In Gd2AuAl4Ge2, ML-estimated specific resistance is 26 μΩ·cm.